# Predictions of a model fitted to DFT for known or invented materials

monoclinic Pd$_{5}$B$_{2}$(100) on a body-centered cubic Nb(110) substrate
functional: ML-r2SCAN+rVV10
shortest interatomic distance across the interface: 2.43 Å